ML-r2SCAN with HSE06 band edges gives the interface between ScIr and ZnSe(001) (remark: this method failed a lab check) a ΦBn of 0.85 eV.
ML-r2SCAN with HSE06 band edges gives the interface between SrVO3 and 4H-SiC(0001) (remark: this method failed a lab check) a ΦBn of 1.33 eV.
ML-r2SCAN with HSE06 band edges gives RhSb on GaN(000-1) (remark: this method failed a lab check) a ΦBn of 1.66 eV.
ML-r2SCAN with HSE06 band edges gives the interface between WIr3 and ZnO(10-10) (remark: this method failed a lab check) a ΦBn of 0.06 eV.
ML-r2SCAN with HSE06 band edges predicts that the interface between HfNi2Ga and Ga2AsP(001) (remark: this method failed a lab check) has a ΦBn of 0.95 eV.
ML-r2SCAN with HSE06 band edges predicts that the interface between ZrAg and AlGaAs2(001) (remark: this method failed a lab check) has a ΦBn of 0.72 eV.
ML-r2SCAN with HSE06 band edges predicts that the interface between ScPd2Ga and GaN(10-10) (remark: this method failed a lab check) has a ΦBn of 0.78 eV.
ML-r2SCAN with HSE06 band edges predicts that the interface between ZrGa2 and diamond(110) (remark: this method failed a lab check) has a ΦBn of 4.26 eV.
ML-r2SCAN with HSE06 band edges predicts that the interface between Hf3Rh5 and Si(110) (remark: this method failed a lab check) has a ΦBn of 0.58 eV.
ML-r2SCAN with HSE06 band edges gives PtIn2 on InAlAs2(001) (remark: this method failed a lab check) a ΦBn of 0.67 eV.
ML-r2SCAN with HSE06 band edges predicts that ZrNi2Si2 on Si(111) (remark: this method failed a lab check) has a ΦBn of 0.50 eV.
ML-r2SCAN with HSE06 band edges gives the interface between Ti2AlC and AlN(10-10) (remark: this method failed a lab check) a ΦBn of 2.46 eV.